Tl10VSn2Br17Cl (P-1), 300 K; ML-r2SCAN+U+rVV10; median lifetime (heat carriers): 6.3 ps
MgIn6Sb2 (Cm); ML-r2SCAN+rVV10; resistivity times mean free path along worst axis: 29.2 ×10⁻¹⁶ Ω m²
NdBiV2O8 (I-4m2); ML-r2SCAN; highest longitudinal phonon frequency at gamma: 951 cm-1
MnRh2Ta (I4/mmm); ML-r2SCAN; sunlight absorbed by an opaque piece: 43.5 %
ordered ZnTe0.5Se0.5 (P-4m2); ML-r2SCAN; cohesive energy with spin-orbit coupling: 2.57 eV/atom
NaTlCoO3 (P-1); ML-r2SCAN+U shifted to the HSE06 gap; refractive index at 589 nm: 2.43
Ag3SbF8 (P1); ML-r2SCAN; hydrostatic bulk modulus: 27 GPa
Se (P3121), interstitial H; ML-DD-RSH-CAM (remark: further charges may be stable); transition level below conduction band (0/-1): 0.75 eV
CaPd5As2 (Immm); ML-r2SCAN; universal anisotropy index: 0.95
Ca2MgF6 (Cmce); ML-r2SCAN shifted to the HSE06 gap; onset of direct absorption at 1 per μm: 9.40 eV
MgSe2O6F2 (P-3); ML-r2SCAN+rVV10; elastic constant (C13): 10 GPa
Zn2LaSb6 (C2/m); ML-r2SCAN; volume: 29.0 Å³/atom